Estimated by a model fitted to DFT

Ti₂AlC(0001)/InSb(111)B stack by surrogate r²SCAN+rVV10 (remark: this method failed a lab check: work of separation) => separation work 3.2 J/m^2
Cu₃Au(100)/TiB(101) stack by surrogate r²SCAN+rVV10 => separation work 3.9 J/m^2